Surrogate-model predictions

| crystal | space group | case | functional | remark | result |
|---|---|---|---|---|---|
| baddeleyite-type hafnium(IV) oxide | - | vacancy–In defect pair (V_{Hf}–In_{Hf}) | ML-predicted DFT-HSE06 | - | binding energy (Fermi energy at the conduction band edge, positive = bound) -0.66 eV |
| monoclinic zirconium(IV) oxide | - | Si–Hf defect pair (Si_{O}–Hf_{Zr}) | estimated DFT-HSE06 | - | binding energy (neutral pair from neutral constituents, positive = bound) 0.05 eV |
| 3C-carborundum | F-43m | migration of the Na_{C}–V_{C} pair, 1- charge state | ML-predicted DFT-r2SCAN | - | migration barrier 5.23 eV |
| quartz (silicon(IV) oxide) | P3221 | H–Al defect pair (H_{i}–Al_{Si}) | ML-DFT-HSE06 | - | binding energy (neutral pair from neutral constituents, positive = bound) 5.93 eV |
| aluminium nitride | - | O–C defect pair (O_{i}–C_{N}) | ML-DFT-HSE06 | shallow levels aren't counted | transition level (+5/+4) above Ev 0.1 eV |
| alpha-Al2O3 | R-3c | Sr on Al's site next to Zr on Al's site | ML-estimated DFT-HSE06 | - | binding energy ((Sr_{Al}-Zr_{Al})^{+1} formed from Sr_{Al}^{0} + Zr_{Al}^{+1}, positive = bound) 0.45 eV |